These calculated values have been blurred a little, so none is exact

Crystal  Symmetry  System  Functional  Remark  Result
MgO  Fm-3m  V_Mg vacancy  approximate HSE06  -  location of ε(+2/+1) above the valence band edge -0.22 eV
beta-Si3N4  P63/m  C on Si's site next to Ti on Si's site  approximate HSE06  -  ε(-1/-2) above the valence band maximum 3.82 eV
fluorite CaF2  -  complex of one Na atom in place of a host Ca atom and an interstitial F atom at nearest-neighbour separation  approximate HSE06  -  E_B (neutral) 0.6 eV
silicon  -  As_Si-Se_Si complex  approximate HSE06  -  fixed-charge binding energy (q = +1) 0.86 eV
wurtzite GaN  -  Mg-on-Ga substitution and substitutional In on the Ga site on neighbouring sites  approximate HSE06  -  pair binding energy (In_Ga(0) + Mg_Ga(-1) → In_Ga–Mg_Ga(-1)) -0.31 eV
monoclinic HfO2  -  Ca_Hf-Lu_Hf pair  approximate HSE06  the host may rearrange around Ca_Hf–Lu_Hf(-1)  -1/-3 ionization level above the VBM 1.44 eV
cubic BAs  -  extra, interstitial H atom beside As at a B site  approximate HSE06  -  transition level above valence band (+1/0) 1.3 eV
theta-Al2O3  C2/m  interstitial hydrogen beside nitrogen substituting for oxygen  approximate HSE06  -  complex binding energy for total charge -2 -0.96 eV
bixbyite In2O3  Ia-3  W_In-V_In complex  approximate HSE06  -  binding energy for all-neutral constituents 5.15 eV
germanium  -  C_Ge-H_i complex  approximate HSE06  -  position of the 0/-1 level above the VBM 0.12 eV
diamond  -  interstitial C  approximate HSE06  -  transition level for +1/0 relative to the VBM 1.08 eV
Cu2O  Pn-3m  nearest-neighbor pair of a H atom at an interstitial site and a vacant O site  approximate HSE06  the atom fills the vacancy  reaction energy gain for v_O(0) + H_i(+1) → v_O–H_i(+1) 1.27 eV
wurtzite BeO  -  F-on-O substitution directly beside the H_i defect  approximate HSE06  -  binding energy (positive if they attract) (F_O(+1) + H_i(-1) → F_O–H_i(0)) 1.48 eV
2H-WSe2  -  nearest-neighbor pair of a rhenium atom occupying a tungsten site and substitutional chlorine on the selenium sublattice  approximate HSE06  -  thermodynamic +2/+1 level above the valence band -0.09 eV
SiC  -  vacancy-assisted Ge on Si sites (with V_Si) carrying total charge -2, 4H, unpaired electrons: 2  approximate r2SCAN  -  migration barrier (within the (0 0 1) plane) 2.76 eV
α-quartz SiO2  -  nearest-neighbor pair of a F interstitial and interstitial F  approximate HSE06  the host may rearrange around F_i–F_i(0)  transition level below conduction band (0/-2) 4.61 eV